Values estimated by a neural network for known or invented materials:

With ML-DFT-HSE06, we obtain for NbO(AsO4) in C2/c a static dielectric constant of 20.4.

With ML-r2SCAN+U, with HSE06's ε∞, we obtain for Mo6O11 in #1 a static dielectric constant of 18.6.

Calculations on Bi3WO6Cl3 in #3 with ML-DFT-r2SCAN yield a static dielectric constant of 39.3.

Calculations on Mg3Tc2O8 in C2221 with ML-r2SCAN+U and HSE06 yield a static dielectric constant of 13.1.

With ML-DFT-r2SCAN, we obtain for Ba2GeS4 in #62 a static dielectric constant of 16.8.

Calculations on Ni2As2O7 in #14 with ML-r2SCAN+U and HSE06 yield a static dielectric constant of 8.2.

Calculations on K3Ba6Sc9PoSe20 in #164 with ML-DFT-r2SCAN yield a static dielectric constant of 18.7.

With ML-r2SCAN+U and HSE06, we obtain for K14Fe4O13 in P21/c a static dielectric constant of 9.1.

Calculations on Mg15Si8Sn7As2P28 in I-4 with ML-DFT-r2SCAN yield a static dielectric constant of 10.5.

With ML-r2SCAN and r2SCAN+rVV10, we obtain for Tl3NSe3 in #11 a static dielectric constant of 31.1.

With ML-DFT-r2SCAN, we obtain for K4Dy3GaSiSn3 in P63/mmc a static dielectric constant of 20.0.

With ML-DFT-r2SCAN, we obtain for SrZnBe2(BO3)2F2 in P-3 a static dielectric constant of 9.3.